Estimates, from a fitted model

Columns: ML-estimated formation enthalpy [eV/atom]; ML-estimated compression modulus [GPa]; ML-estimated elastic modulus [GPa]
Ca3Ga5Sb3P4 | -0.70 57 80
Er2Si2Se7 | -1.24 43 53
In2Ir2O7 | -1.33 220 210
SrTePbN2O9 | -1.20 48 57
Co3Al2 | -0.39 170 220
Na2CuO2 | -1.35 64 80
CoCl3 | -0.87 23 35
Nd3Ir11 | -0.47 210 180
Co0.95Fe0.05S0.89 | -0.50 110 150
Li7BrN2 | -0.72 42 77
Sr(OH)2 | -2.01 32 48
Ti2N2O | -2.05 200 240
KFe(SeO4)2 | -1.21 33 53
Na2ZrN2 | -1.01 90 160
CoRu2 | 0.07 270 350
FSr | -2.84 43 57
Nb4Rh4Si7 | -0.78 210 280
In7S3 | -0.37 38 46
Zr2Cu3F14 | -2.97 25 56
AlRu2N2F5 | -1.70 74 110
In2N3 | 0.18 150 170
In0.98Ga0.729Al0.081Se1.21 | -0.53 35 47
O12Rb9Si3Yb | -2.60 47 50
Tb4I2O11 | -2.55 110 130
ZnSeS4 | -0.30 22 33
Ti2Cr3Si [P63/mmc] | -0.33 170 260
Cs2CaO2 | -2.03 36 39
GdO2H | -2.83 100 120
CdAs2S6 | -0.23 25 35
Pr2Mn2O7 | -2.87 180 220
NaMoH2NO5 [Imma] | -1.40 28 38
AlF5 [Pbcm] | -2.60 19 47